Approximate values from a learned model for known or invented materials (not first-principles results):

With ML-DD-RSH-CAM, we obtain for Mg on Al's site in Ag2GaAlO4 (space group P-3m1) (remark: further charges may be stable) a transition level above valence band (0/-1) of 0.52 eV.